Machine-learning estimates, not calculations

At the ML-estimated r²SCAN+rVV10 level, the NbPd3 (001)/InGaN2 (010) [wurtzite (10-10)] interface (remark: this method failed a lab check: work of separation) shows a work of separation of 3.27 J/m^2.
According to ML-estimated r²SCAN+rVV10, the Sc3InN (110)/CuAlSe2 (110) interface (remark: this method failed a lab check: work of separation) has a work of separation of 1.78 J/m^2.